Estimates for ideal, clean interfaces

Task: estimate the ML-estimated r2SCAN+rVV10 result for SrS(100) deposited on AgAlO<sub>2</sub>(10-10).
Answer: work of separation 0.56 J/m2

Q: What does ML-estimated r2SCAN+rVV10 give for Cr(110) deposited on BeAl<sub>2</sub>O<sub>4</sub>(100) (remark: this method failed a lab check: a work of adhesion's change between two substrates)?
A: The work of separation is 1.78 J/m2.

Q: What does ML-estimated r2SCAN+rVV10 give for PtCoO<sub>2</sub>(0001) deposited on CoSi<sub>2</sub>(111)?
A: The work of separation is 5.56 J/m2.

Q: What does ML-estimated r2SCAN+rVV10 give for Pt(111) deposited on Mo<sub>3</sub>Si(100)?
A: The work of separation is 4.91 J/m2.

Q: What does ML-estimated r2SCAN+rVV10 give for RbO(011) deposited on SrMg<sub>2</sub>Bi<sub>2</sub>(0001)?
A: The work of separation is 0.46 J/m2.

Q: What does ML-estimated r2SCAN+rVV10 give for Ca(100) deposited on ZrS(001)?
A: The work of separation is 0.9 J/m2.

Task: estimate the ML-estimated r2SCAN+rVV10 result for Ti<sub>5</sub>Se<sub>4</sub>(100) deposited on Na<sub>2</sub>O(111) (remark: this method failed a lab check: work of separation).
Answer: work of separation 0.23 J/m2

Task: estimate the ML-estimated r2SCAN+rVV10 result for V<sub>3</sub>B<sub>4</sub>(001) deposited on Ni<sub>3</sub>Sn<sub>4</sub>(001).
Answer: work of separation 3.21 J/m2

Task: estimate the ML-estimated r2SCAN+rVV10 result for Ti<sub>2</sub>GaC(0001) deposited on V<sub>3</sub>B<sub>4</sub>(112).
Answer: work of separation 5.08 J/m2

Task: estimate the ML-estimated r2SCAN+rVV10 result for hexagonal NbN(10-10) deposited on NaHF<sub>2</sub>(01-12) (remark: this method failed a lab check: work of separation).
Answer: work of separation 0.5 J/m2

Q: What does ML-estimated r2SCAN+rVV10 give for Pm-3m HoTl(110) on Pa-3 ZnSe2(110) (remark: this method failed a lab check: work of separation)?
A: The work of separation is 2.68 J/m2.

Q: What does ML-estimated r2SCAN+rVV10 give for Ho(0001) deposited on WB(001)?
A: The work of separation is 3.83 J/m2.